# Output of a DFT surrogate for real and hypothetical materials (not calculations)

When a (010) slab of Ag2SiO3 (silver metasilicate) in P2_12_12_1 (from the bulk band edges) is calculated with ML-r²SCAN, the ionization potential is 5.98 eV. When BaSnO3/PbTiO3 on GdScO3(001) is calculated with an ML model of a dielectric-dependent hybrid+SOC (remark: this method failed a lab check), the CBM of PbTiO3 relative to BaSnO3 is 0.44 eV. When the orthorhombic SrGd2O4(001)/X1-La2SiO5(100) interface is calculated with ML-r2SCAN+rVV10 with HSE06 band edges (remark: 4f levels left out), the VBM of SrGd2O4 relative to La2SiO5 is 0.59 eV. We ran ML-r2SCAN+rVV10 on Hf2SnSb3 in P-4m2 (remark: without LO-TO splitting) and found that its highest Γ-point phonon frequency is 193 cm^-1. When a ThSi2N2(01-12) slab in P-3m1 is calculated with ML-r²SCAN, the work function is 3.42 eV. We ran ML-HSE06+SOC on the junction between SiGe (Ge content 90.625%) and SiGe (Ge content 34.375%), coherently strained to (001)-oriented Si0.5Ge0.5 (remark: this method failed a lab check) and found that its VBM of Si0.09375Ge0.90625 relative to Si0.65625Ge0.34375 is 0.52 eV. We ran ML-HSE06 on the potassium cadmium aluminum phosphide KCdAlP2 in P2/m and found that its predicted band-gap energy is 1.87 eV. When the junction between AlAsSb (Sb content 50%) and InAlP (In content 50%), coherently strained to (001)-oriented InP is calculated with ML-HSE06+SOC (remark: this method failed a lab check), the VBM of AlAs0.5Sb0.5 relative to In0.5Al0.5P is 0.55 eV. When ZnO/Al0.0625Ga0.9375N on AlN(0001) is calculated with ML-HSE06+SOC (remark: this method failed a lab check), the VBM of ZnO relative to Al0.0625Ga0.9375N is 0.16 eV. When the Al0.9Ho0.1O0.91N0.39–ML MoSe2 interface is calculated with ML-r2SCAN with hybrid band edges (remark: a learned potential made the glass; this method failed a lab check; 4f levels left out), the conduction band discontinuity (Al0.9Ho0.1O0.91N0.39 relative to MoSe2) is 1.71 eV. We ran an ML model of a dielectric-dependent hybrid+SOC on the junction between KTa0.25Sb0.75O3 and CaTi0.75Ge0.25O3, coherently strained to (001)-oriented LaScO3 (remark: this method failed a lab check) and found that its VBM of KTa0.25Sb0.75O3 relative to CaTi0.75Ge0.25O3 is -0.46 eV. We ran ML-r2SCAN with HSE06 band edges on a Pb self-interstitial in BaPbF6 (barium hexafluoroplumbate) in Cmme (remark: further charges may be stable) and found that its ε(0/+1) − E_v is 3.98 eV.